formula; symmetry; functional; result
orthorhombic Cs4Ag2BiSb; Amm2, orthorhombic; ML-DFT-r2SCAN; elastic stiffness constant C44 6.2 GPa
monoclinic Mn13Al4Sb2Zr2O28; C2/m, monoclinic; ML-r2SCAN+U; log-log slope of magnetic moment versus volume 0.08
Zn3InCu8Pd4; P21; ML-DFT-r2SCAN; spectral reflectance R(λ) at 450 nm 55.0 %
monoclinic NaTh2S3; C2/m, monoclinic; ML-DFT-r2SCAN; mass density 6.73 g cm⁻³